Values estimated by a neural network for materials that may not exist (not calculations).

formula; symmetry; method; reflectance (650 nm) [%]
trigonal La4Ni3Ir; No. 162; ML-r²SCAN; 56.7
hexagonal Sc4AsC2Se; No. 187; ML-r²SCAN; 40.3
orthorhombic Ca2PtCu3; No. 25; ML-r²SCAN; 47.8
tetragonal CaAu2Al2; No. 139; ML-r²SCAN; 72.8
Ca3Au2Ge; Cmmm; ML-r²SCAN; 70.2
cubic TaMn4Zn18GaFe7; No. 216; ML-r²SCAN; 59.3
orthorhombic Al7S2Au2; No. 44; ML-r²SCAN; 53.5
orthorhombic Ca8Zn19Ga4Bi3Rh3; No. 43; ML-r²SCAN; 61.5
rhombohedral Sr2La3Mn10V5O5; No. 148; ML-r²SCAN; 46.6
tetragonal Sn4Zn3Ga; No. 139; ML-r²SCAN; 84.4
Hf3PtAl3; C2/m; ML-r²SCAN; 51.5
cubic Cd2SrSnO6; No. 225; ML-r2SCAN+U; 12.8
tetragonal Y2Pt3AlGe4; No. 115; ML-r²SCAN; 48.4
orthorhombic La2PdSn6; No. 38; ML-r²SCAN; 58.0
rhombohedral AlRh3; No. 166; ML-r²SCAN; 70.1
tetragonal Zn7Cr2Cu3Rh12; No. 129; ML-r²SCAN; 62.7
orthorhombic Zr3Ga16Re2Ni3; No. 65; ML-r²SCAN; 53.7
cubic RaScO3; No. 221; ML-r²SCAN; 14.6
Zn3SnMo3Pd; P4/mmm; ML-r²SCAN; 57.0
orthorhombic Ca3Pt2Sb3; No. 63; ML-r2SCAN+rVV10; 42.3
rhombohedral LaS2RuAl4; No. 166; ML-r²SCAN; 43.5
ZrCoPd6; Cmmm; ML-r²SCAN; 57.1
tetragonal Ba3Ag4Sn12Pd2; No. 139; ML-r²SCAN; 65.2
tetragonal La2Ni4BiSn3; No. 115; ML-r²SCAN; 49.6